Estimated by a model fitted to DFT

Crystal, Functional, Remark, Result
Re(0001) bonded to Sr-terminated SrMoO3(001), surrogate r2SCAN+rVV10, "this method has passed no lab check, and failed one on pairs that react", reversible work per unit area to separate the interface into two free surfaces 1.33 J m-2
orthorhombic Pb2OClF(010)/tetragonal Ba2CaWO6(110) stack, surrogate r2SCAN+rVV10, -, work per unit area to separate the interface into two free surfaces 0.43 J m-2
cubic VIr3(110)/tetragonal Hf3Te2(001) stack, surrogate r2SCAN+rVV10, -, work per unit area to separate the interface into two free surfaces 1.89 J m-2
tetragonal Hf3Ge(100)/cubic ScB12(100) stack, surrogate r2SCAN+rVV10, -, work per unit area to separate the interface into two free surfaces 5.23 J m-2